Properties predicted by machine learning

According to ML-r2SCAN, CaCu<sub>3</sub>Mg<sub>9</sub> (No. 12) has a solar-weighted absorptance of an optically thick sample of 18.5 %.

At the ML-r2SCAN level, Al<sub>7</sub>Ca<sub>2</sub>Ru<sub>12</sub> (No. 174) shows a solar-weighted absorptance of an optically thick sample of 37.4 %.

At the ML-r2SCAN level, Cu<sub>3</sub>Ir<sub>3</sub>Pt<sub>12</sub>Rh<sub>4</sub>V<sub>6</sub> (No. 4) shows a solar-weighted absorptance of an optically thick sample of 30.7 %.

At the ML-r2SCAN level, NiPd2Zn (I-4m2) shows a solar-weighted absorptance of an optically thick sample of 34.5 %.

At the ML-r2SCAN level, TbRu2Be2 (Cmmm) shows a solar-weighted absorptance of an optically thick sample of 38.0 %.

According to ML-r²SCAN+rVV10, As<sub>4</sub>Bi<sub>8</sub>P<sub>6</sub>Sb<sub>3</sub>Se<sub>3</sub> (No. 115) has a solar-weighted absorptance of an optically thick sample of 38.5 %.

According to ML-r2SCAN, La<sub>3</sub>Pd<sub>2</sub>Si<sub>3</sub> (No. 63) has a solar-weighted absorptance of an optically thick sample of 50.8 %.

At the ML-r2SCAN level, Al<sub>6</sub>Mn<sub>5</sub> (No. 71) shows a solar-weighted absorptance of an optically thick sample of 42.6 %.

According to ML-r2SCAN, CrIrZn<sub>2</sub> (No. 123) has a solar-weighted absorptance of an optically thick sample of 44.0 %.

According to ML-r2SCAN, CuS<sub>4</sub>SnZn<sub>2</sub> (No. 121) has a solar-weighted absorptance of an optically thick sample of 75.5 %.

At the ML-r2SCAN level, Ti5Ir6Mg (Immm) shows a solar-weighted absorptance of an optically thick sample of 43.1 %.

According to ML-r²SCAN+rVV10, YSn2TaN4 (P-3m1) has a solar-weighted absorptance of an optically thick sample of 49.5 %.

According to ML-r2SCAN, YHfC2 (P63/mmc) has a solar-weighted absorptance of an optically thick sample of 56.1 %.

At the ML-r2SCAN level, AlYAg2 (Cmc21) shows a solar-weighted absorptance of an optically thick sample of 39.9 %.

At the ML-r2SCAN level, YZr2Sc2ZnNi13 (P-1) shows a solar-weighted absorptance of an optically thick sample of 35.6 %.

At the ML-r2SCAN level, Ce<sub>3</sub>Pd<sub>2</sub>Pt<sub>3</sub>Si<sub>4</sub> (No. 1) shows a solar-weighted absorptance of an optically thick sample of 46.0 %.